- Ba3Mn2SiO9 (#194): ML-r2SCAN+U (remark: without LO-TO splitting) top optical phonon 844 cm⁻¹
- Zr11V2O27 (#173): ML-r2SCAN+U (remark: without LO-TO splitting) top optical phonon 865 cm⁻¹
- BiAsO3 (Pbca): ML-r2SCAN+U+rVV10 (remark: without LO-TO splitting) top optical phonon 749 cm⁻¹
- Cs3As (#194): ML-r2SCAN+rVV10 (remark: without LO-TO splitting) top optical phonon 116 cm⁻¹
- K4SnAl2F14 (P-1): ML-r²SCAN (remark: without LO-TO splitting) top optical phonon 692 cm⁻¹
- Hf9Mo4Si (P63/mmc): ML-r²SCAN (remark: without LO-TO splitting) top optical phonon 294 cm⁻¹
- MgS2 (#98): ML-r²SCAN (remark: without LO-TO splitting) top optical phonon 446 cm⁻¹
- Ba2Al2As4O11 (#140): ML-r2SCAN+U (remark: without LO-TO splitting) top optical phonon 937 cm⁻¹
- Mg3SeS2 (#15): ML-r²SCAN (remark: without LO-TO splitting) top optical phonon 345 cm⁻¹
- Sr6LuSc(BO3)6 (#148): ML-r²SCAN (remark: without LO-TO splitting) top optical phonon 1339 cm⁻¹
- Ba3Cu2Fe2O5Se2 (#139): ML-r²SCAN (remark: without LO-TO splitting) top optical phonon 622 cm⁻¹
- KGa(PtS3)2 (#62): ML-r²SCAN (remark: without LO-TO splitting) top optical phonon 399 cm⁻¹
- CoFeS2 (Aem2): ML-r2SCAN+rVV10 (remark: without LO-TO splitting) top optical phonon 365 cm⁻¹
- MgZnSe2 (P-4m2): ML-r2SCAN+rVV10 (remark: without LO-TO splitting) top optical phonon 304 cm⁻¹
- PtGaO4 (#109): ML-r²SCAN (remark: without LO-TO splitting) top optical phonon 749 cm⁻¹
- AcZrSbO6 (#5): ML-r²SCAN (remark: without LO-TO splitting) top optical phonon 679 cm⁻¹
- FeGa2S4 (#132): ML-r2SCAN+U (remark: without LO-TO splitting) top optical phonon 392 cm⁻¹
- TeAs3Pt5Se4S3 (#111): ML-r²SCAN (remark: without LO-TO splitting) top optical phonon 332 cm⁻¹
- NbON (#14): ML-r2SCANh (remark: without LO-TO splitting) top optical phonon 837 cm⁻¹
- Sr5SnSi2 (I4/mcm): ML-r²SCAN (remark: without LO-TO splitting) top optical phonon 291 cm⁻¹
- Li2MgMn3Sb4F22 (#2): ML-r2SCAN+U (remark: without LO-TO splitting) top optical phonon 578 cm⁻¹
- Be9Al8C10Se (P-1): ML-r²SCAN (remark: without LO-TO splitting) top optical phonon 934 cm⁻¹
- CsGaH4 (#62): ML-r²SCAN (remark: without LO-TO splitting) top optical phonon 1892 cm⁻¹
- NiAu2O2 (R-3m): ML-PBEsol+U (remark: without LO-TO splitting) top optical phonon 530 cm⁻¹
- Hf2AgZn16 (#160): ML-r²SCAN (remark: without LO-TO splitting) top optical phonon 268 cm⁻¹
- Sn2TiO4 (P-1): ML-r2SCANh (remark: without LO-TO splitting) top optical phonon 729 cm⁻¹
- AgC2N3 (#152): ML-r2SCAN+rVV10 (remark: without LO-TO splitting) top optical phonon 2381 cm⁻¹
- CaCdTaN3 (#9): ML-HSE06 (remark: without LO-TO splitting) top optical phonon 902 cm⁻¹
- CuZnFe2S4 (R3m): ML-r2SCAN+rVV10 (remark: without LO-TO splitting) top optical phonon 366 cm⁻¹
- RaTlGaO4 (#29): ML-HSE06 (remark: without LO-TO splitting) top optical phonon 701 cm⁻¹
- LiAlO2 (R-3m): ML-HSE06 (remark: without LO-TO splitting) top optical phonon 716 cm⁻¹
- Al2CrF9 (#164): ML-r2SCAN+U (remark: without LO-TO splitting) top optical phonon 748 cm⁻¹